Machine-learning estimates (not simulated directly)

Within ML-HSE06 + spin-orbit coupling, the MgSe/In0.875Ga0.125As interface on InP(110) (remark: this method failed a lab check) is found to have a valence band offset (MgSe relative to In0.875Ga0.125As) of -1.98 eV. Within ML-HSE06 + spin-orbit coupling, the Si0.15625Ge0.78125Sn0.0625/Si0.5Ge0.4375Sn0.0625 interface on Si0.5Ge0.5(001) (remark: this method failed a lab check) is found to have a valence band offset (Si0.15625Ge0.78125Sn0.0625 relative to Si0.5Ge0.4375Sn0.0625) of 0.35 eV. Within ML-HSE06 + spin-orbit coupling, the GaSb/In0.5625Ga0.4375As0.125Sb0.875 interface on Zn0.375Cd0.625Se(001) (remark: this method failed a lab check) is found to have a valence band offset (GaSb relative to In0.5625Ga0.4375As0.125Sb0.875) of -0.10 eV. the GaAs0.1875P0.8125/Si0.59375Ge0.40625 interface on Si0.25Ge0.75(001) was studied in ML-HSE06 + spin-orbit coupling (remark: this method failed a lab check), where its valence band offset (GaAs0.1875P0.8125 relative to Si0.59375Ge0.40625) equals -0.33 eV. Within ML-HSE06 + spin-orbit coupling, the InAs0.5625P0.4375/In0.25Al0.75As0.875P0.125 interface on InP(110) (remark: this method failed a lab check) is found to have a valence band offset (InAs0.5625P0.4375 relative to In0.25Al0.75As0.875P0.125) of 0.27 eV. Within ML-HSE06 + spin-orbit coupling, Si0.625Ge0.34375Sn0.03125/Si0.8125Ge0.1875 on Ge(001) (remark: this method failed a lab check) is found to have a valence band offset (Si0.625Ge0.34375Sn0.03125 relative to Si0.8125Ge0.1875) of 0.09 eV. Within ML-HSE06 + spin-orbit coupling, the In0.375Al0.625As0.25P0.75/Al0.5Ga0.5As interface on MgS0.25Se0.75(001) (remark: this method failed a lab check) is found to have a valence band offset (In0.375Al0.625As0.25P0.75 relative to Al0.5Ga0.5As) of -0.37 eV. the InAs/Al0.625Ga0.375As0.4375Sb0.5625 interface on GaSb(001) was studied in ML-HSE06 + spin-orbit coupling (remark: this method failed a lab check), where its valence band offset (InAs relative to Al0.625Ga0.375As0.4375Sb0.5625) equals -0.21 eV.